Surrogate-model predictions:

compound  space group  case  theory  remark  electron affinity [eV]
KZr<sub>2</sub>H<sub>2</sub>F<sub>11</sub>  P-1, #2  (100) facet, from the bulk band edges  ML-HSE06  -  2.7
SrAl<sub>2</sub>O<sub>4</sub>  C2, #5  (20-1) facet, from the bulk band edges  ML-r²SCAN  -  2.0
ordered GeSe<sub>0.75</sub>S<sub>0.25</sub>  P2/c, #13  (010) facet, from the bulk band edges  ML-r2SCAN+rVV10  -  3.9
Sr<sub>4</sub>GeN<sub>4</sub>  P2<sub>1</sub>/c, #14  (10-1) facet, from the bulk band edges  ML-HSE06  -  1.3
Lu<sub>3</sub>TaNb<sub>2</sub>O<sub>12</sub>  C2/c, #15  (111) facet, from the bulk band edges  ML-r²SCAN  -  3.4
LiAlSeS  I2<sub>1</sub>2<sub>1</sub>2<sub>1</sub>, #24  (011) facet, from the bulk band edges  ML-HSE06  -  2.9
alpha-LiErO<sub>2</sub>  -  (001) facet, from the bulk band edges  ML-HSE06  4f levels left out  -0.8
Ca<sub>21</sub>HgSn<sub>6</sub>Te<sub>28</sub>  R-3, #148  (0001) facet, from the bulk band edges  ML-HSE06  -  3.5
ordered Al<sub>0.5</sub>Ga<sub>0.5</sub>O<sub>2</sub>  P2/c, #13  (110) facet, from the bulk band edges  ML-HSE06  -  3.2
C12H10CuN2O8  P-1  (001) surface, from the bulk band edges  ML-HSE06  -  3.9
BaMgVF<sub>6</sub>  P-31m, #162  (2-1-12) facet, from the bulk band edges  ML-HSE06  -  0.8
Ba<sub>2</sub>MgP<sub>2</sub>  Cmc2<sub>1</sub>, #36  (100) facet, from the bulk band edges  ML-r2SCAN+rVV10  -  2.2
La<sub>2</sub>Zn<sub>2</sub>SbPO<sub>2</sub>  P4mm, #99  (100) facet, from the bulk band edges  ML-HSE06  -  2.8
BiSnO<sub>2</sub>Cl  Cmcm, #63  (011) facet, from the bulk band edges  ML-HSE06  -  3.1
Sr<sub>8</sub>MoTi<sub>7</sub>O<sub>24</sub>  I4mm, #107  (110) facet, from the bulk band edges  ML-HSE06  -  3.9
NiNb<sub>2</sub>O<sub>6</sub>  P4<sub>2</sub>/mnm, #136  (110) facet, from the bulk band edges  ML-HSE06  -  4.7